Machine-learning estimates, not calculations

Crystal; Space group; System; Method; Remark; Result
3C-SiC; -; B incorporated on the C sublattice paired with Cu incorporated on the Si sublattice; surrogate HSE06 hybrid DFT; shallow levels aren't counted; (0/−) acceptor level above the valence band 0.7 eV
diamond cubic Si; -; F interstitial paired with the vanadium interstitial; surrogate HSE06 hybrid DFT; shallow levels aren't counted; (+/0) donor level above the valence band 0.67 eV
HfO2; Pca21; La on Hf's site next to Mn on Hf's site; ML-predicted HSE06 hybrid DFT; shallow levels aren't counted; (3−/4−) transition level above the valence band 5.04 eV
beta-Ga2O3; -; Hf incorporated on the Ga sublattice paired with the Be interstitial; surrogate HSE06 hybrid DFT; -; complex binding energy for neutral defects (energy cost of separating the pair) 0.16 eV
ZrO2; P42/nmc; S migration by the interstitial mechanism, tetragonal, charge -2; ML-r2SCAN meta-GGA; -; migration barrier 1.19 eV
corundum (Al2O3); -; C incorporated on the O sublattice paired with the Cr interstitial; ML-estimated HSE06 hybrid DFT; -; complex binding energy for neutral defects (energy cost of separating the pair) 4.24 eV
wurtzite ZnO; -; Pt hopping between interstitial positions, +2 charge state; surrogate r2SCAN meta-GGA; -; migration barrier 1.27 eV